{"formula": "bilayer Sc2O", "xc": "ML-r2SCAN+rVV10", "remark": "this method failed a lab check", "energy per unit area required to separate the layers [J m-2]": 0.391}
{"formula": "bilayer of TaFeTe2", "xc": "ML-r2SCAN+rVV10", "remark": "this method failed a lab check", "energy per unit area required to separate the layers [J m-2]": 0.361}
{"formula": "bilayer SrCl2O4", "xc": "ML-r2SCAN+rVV10", "remark": "this method failed a lab check", "energy per unit area required to separate the layers [J m-2]": 0.317}
{"formula": "bilayer of TiOCl2", "xc": "ML-r2SCAN+rVV10", "remark": "this method failed a lab check", "energy per unit area required to separate the layers [J m-2]": 0.195}
{"formula": "bilayer of ThPd2Se2", "xc": "ML-r2SCAN+rVV10", "remark": "this method failed a lab check", "energy per unit area required to separate the layers [J m-2]": 0.405}
{"formula": "bilayer of NbTiTe4", "xc": "ML-r2SCAN+rVV10", "remark": "this method failed a lab check", "energy per unit area required to separate the layers [J m-2]": 0.372}
{"formula": "bilayer of BaSb2F12", "xc": "ML-r2SCAN+rVV10", "remark": "this method failed a lab check", "energy per unit area required to separate the layers [J m-2]": 0.284}
{"formula": "bilayer of FeOBr", "xc": "ML-r2SCAN+rVV10", "remark": "this method failed a lab check", "energy per unit area required to separate the layers [J m-2]": 0.232}
{"formula": "bilayer of Nb2CuS4", "xc": "ML-r2SCAN+rVV10", "remark": "this method failed a lab check", "energy per unit area required to separate the layers [J m-2]": 0.404}
{"formula": "bilayer of TaMnTe3", "xc": "ML-r2SCAN+rVV10", "remark": "this method failed a lab check", "energy per unit area required to separate the layers [J m-2]": 0.327}
{"formula": "bilayer HfGeTe4", "xc": "ML-r2SCAN+rVV10", "remark": "this method failed a lab check", "energy per unit area required to separate the layers [J m-2]": 0.345}
{"formula": "bilayer of InSiS3", "xc": "ML-r2SCAN+rVV10", "remark": "this method failed a lab check", "energy per unit area required to separate the layers [J m-2]": 0.242}
{"formula": "bilayer Hf3S2", "xc": "ML-r2SCAN+rVV10", "remark": "this method failed a lab check", "energy per unit area required to separate the layers [J m-2]": 0.496}
{"formula": "bilayer of Mg(OH)2", "xc": "ML-r2SCAN+rVV10", "remark": "this method failed a lab check", "energy per unit area required to separate the layers [J m-2]": 0.553}
{"formula": "bilayer of LaCI", "xc": "ML-r2SCAN+rVV10", "remark": "this method failed a lab check", "energy per unit area required to separate the layers [J m-2]": 0.227}
{"formula": "bilayer of MgSe3", "xc": "ML-r2SCAN+rVV10", "remark": "this method failed a lab check", "energy per unit area required to separate the layers [J m-2]": 0.308}
{"formula": "bilayer of TiBr2", "xc": "ML-r2SCAN+rVV10", "remark": "this method failed a lab check", "energy per unit area required to separate the layers [J m-2]": 0.201}
{"formula": "bilayer of OSe2", "xc": "ML-r2SCAN+rVV10", "remark": "this method failed a lab check", "energy per unit area required to separate the layers [J m-2]": 0.274}
{"formula": "bilayer of CrAs2Te4", "xc": "ML-r2SCAN+rVV10", "remark": "this method failed a lab check", "energy per unit area required to separate the layers [J m-2]": 0.339}
{"formula": "bilayer of I2As4S3Cl2", "xc": "ML-r2SCAN+rVV10", "remark": "this method failed a lab check", "energy per unit area required to separate the layers [J m-2]": 0.241}
{"formula": "bilayer of SiP", "xc": "ML-r2SCAN+rVV10", "remark": "this method failed a lab check", "energy per unit area required to separate the layers [J m-2]": 0.255}
{"formula": "bilayer of PtNi3", "xc": "ML-r2SCAN+rVV10", "remark": "this method failed a lab check", "energy per unit area required to separate the layers [J m-2]": 0.426}
{"formula": "bilayer of AlGeSe", "xc": "ML-r2SCAN+rVV10", "remark": "this method failed a lab check", "energy per unit area required to separate the layers [J m-2]": 0.241}
{"formula": "bilayer of As2SO6", "xc": "ML-r2SCAN+rVV10", "remark": "this method failed a lab check", "energy per unit area required to separate the layers [J m-2]": 0.315}
{"formula": "bilayer of PbI2S4", "xc": "ML-r2SCAN+rVV10", "remark": "this method failed a lab check", "energy per unit area required to separate the layers [J m-2]": 0.260}
{"formula": "bilayer of TiNbS4", "xc": "ML-r2SCAN+rVV10", "remark": "this method failed a lab check", "energy per unit area required to separate the layers [J m-2]": 0.349}
{"formula": "bilayer of NiTl2S4", "xc": "ML-r2SCAN+rVV10", "remark": "this method failed a lab check", "energy per unit area required to separate the layers [J m-2]": 0.384}
{"formula": "bilayer of WLi2Se4", "xc": "ML-r2SCAN+rVV10", "remark": "this method failed a lab check", "energy per unit area required to separate the layers [J m-2]": 0.212}
{"formula": "bilayer of WSSe", "xc": "ML-r2SCAN+rVV10", "remark": "this method failed a lab check", "energy per unit area required to separate the layers [J m-2]": 0.353}
{"formula": "bilayer CdGeTe3", "xc": "ML-r2SCAN+rVV10", "remark": "this method failed a lab check", "energy per unit area required to separate the layers [J m-2]": 0.288}
{"formula": "bilayer of TiS5", "xc": "ML-r2SCAN+rVV10", "remark": "this method failed a lab check", "energy per unit area required to separate the layers [J m-2]": 0.288}
{"formula": "bilayer of FeCdTe4", "xc": "ML-r2SCAN+rVV10", "remark": "this method failed a lab check", "energy per unit area required to separate the layers [J m-2]": 0.379}